Surrogate-model predictions

| Formula | Space group | System | Functional | Result |
|---|---|---|---|---|
| wurtzite AlN | - | Zr on Al's site next to interstitial K | ML-estimated HSE06 | binding energy associated with Zr_Al(+1) + K_i(+1) → Zr_Al–K_i(+2) -0.37 eV |
| 4H-SiC | - | Ga at a C site beside a Br_C substitution | surrogate HSE06 | energy gain upon Br_C(+2) + Ga_C(-1) → Br_C–Ga_C(+1) 0.95 eV |
| monoclinic ZrO2 | P21/c | F_O-W_Zr complex | ML-predicted HSE06 | binding energy evaluated at the host's own trapped hole's level -0.38 eV |
| polar orthorhombic HfO2 | - | yttrium substituting for hafnium beside substitutional arsenic on the oxygen sublattice | ML-HSE06 | Fermi-level-dependent binding energy at the host's own trapped hole's level 1.1 eV |
| HfZrO4 | Pc | substitutional La on the Zr site directly beside Li substituting for Hf, an ordered alloy | surrogate HSE06 | reaction energy gain for La_Zr(0) + Li_Hf(0) → La_Zr–Li_Hf(0) 1.48 eV |
| zinc-blende CdTe | F-43m | C_Te-S_Te pair | ML-HSE06 | energy lowering upon pairing, C_Te(0) + S_Te(0) → C_Te–S_Te(0) 0.15 eV |
| zinc-blende AlAs | - | nearest-neighbor pair of substitutional molybdenum on the aluminum sublattice and manganese replacing an aluminum atom | ML-estimated HSE06 | equilibrium binding energy at the conduction band's bottom 0.06 eV |
| wurtzite ZnO | - | In at a site normally held by Zn immediately neighbouring the Ge_Zn substitutional defect | surrogate HSE06 | pair binding energy (Ge_Zn(0) + In_Zn(+1) → Ge_Zn–In_Zn(+1)) 0.07 eV |